Approximate values from a learned model for materials that may not exist:

ML-r2SCAN+rVV10 gives TiTe2 (I-4m2) an average linear thermal expansivity at T = 300 K of 14.9 ppm/K.

ML-r2SCAN predicts that ThNi4As2 (R3) has an average linear thermal expansivity at T = 300 K of 12.3 ppm/K.

ML-r2SCAN, quasi-harmonic to first order predicts that Ni3Ir2 (I4/mmm) has an average linear CTE at 300 K (r2SCAN) of 9.3 ppm/K.

ML-r2SCAN predicts that SnCdAg2O4 (P-1) has an average linear thermal expansivity at T = 300 K of 6.0 ppm/K.

ML-r2SCAN, quasi-harmonic to first order gives Co2CaO4 (P2/m) an average linear CTE at 300 K (r2SCAN) of 7.4 ppm/K.

ML-r2SCAN predicts that Ca2P3Ru3O14 (P-3m1) has an average linear thermal expansivity at T = 300 K of 5.8 ppm/K.

ML-r2SCAN, quasi-harmonic to first order gives Zn3Au (Pmmn) an average linear CTE at 300 K (r2SCAN) of 21.3 ppm/K.

ML-r2SCAN predicts that ZnSiN2 (Pna2_1) has an average linear thermal expansivity at T = 300 K of 3.9 ppm/K.

ML-r2SCAN, quasi-harmonic to first order gives LaK4O8 (P63/mcm) an average linear CTE at 300 K (r2SCAN) of 26.2 ppm/K.

ML-r2SCAN+rVV10, quasi-harmonic to first order gives Zn2BeTe3 (Cc) an average linear CTE at 300 K (r2SCAN) of 8.5 ppm/K.

ML-r2SCAN predicts that FeLaBaO4 (P2_12_12_1) has an average linear thermal expansivity at T = 300 K of 11.7 ppm/K.

ML-r2SCAN, quasi-harmonic to first order predicts that ZrBaSe3 (Pnma) has an average linear CTE at 300 K (r2SCAN) of 14.3 ppm/K.

ML-r2SCAN, quasi-harmonic to first order predicts that CrFrCs2F6 (Fm-3m) has an average linear CTE at 300 K (r2SCAN) of 26.1 ppm/K.

ML-r2SCAN+U gives GaReO5 (P212121) an average linear thermal expansivity at T = 300 K of 16.0 ppm/K.

ML-r2SCAN predicts that AcLa2NdO6 (P21) has an average linear thermal expansivity at T = 300 K of 8.1 ppm/K.

ML-r2SCAN, quasi-harmonic to first order gives Cu3TaSe4 (P-43m) an average linear CTE at 300 K (r2SCAN) of 13.9 ppm/K.

ML-r2SCAN, quasi-harmonic to first order predicts that Ni4CuLa5Sr5S20 (P1) has an average linear CTE at 300 K (r2SCAN) of 13.7 ppm/K.

ML-r2SCAN+rVV10 gives GeO (P4/nmm) an average linear thermal expansivity at T = 300 K of 17.0 ppm/K.

ML-r2SCAN gives Sn2Tl2Rb (I4/mmm) an average linear thermal expansivity at T = 300 K of 23.9 ppm/K.

ML-r2SCAN, quasi-harmonic to first order gives MoYC4 (Pbam) an average linear CTE at 300 K (r2SCAN) of 6.1 ppm/K.

ML-r2SCAN, quasi-harmonic to first order predicts that Al2Sc (Fd-3m) has an average linear CTE at 300 K (r2SCAN) of 10.8 ppm/K.

ML-r2SCAN predicts that Mg4ScZnSi3Ir2 (I4/mmm) has an average linear thermal expansivity at T = 300 K of 11.9 ppm/K.

ML-r2SCAN gives Ta2ON2 (Pnma) an average linear thermal expansivity at T = 300 K of 5.1 ppm/K.

ML-r2SCAN, quasi-harmonic to first order gives IrAu4Fe (P4/mmm) an average linear CTE at 300 K (r2SCAN) of 14.2 ppm/K.